Task: estimate the ML-r²SCAN result for a neutral Se vacancy defect (Vac_Se) in Mg₄Ag₃Sn₃Ge₂Se₁₂ in R3̄m, no. 166 (in the selenium-rich limit).
Answer: formation energy 1.32 eV

Q: What does ML-r²SCAN give for the (10-10) surface of Sr3Mn3Al4Te2O18 in P321?
A: The ionization potential is 5.00 eV.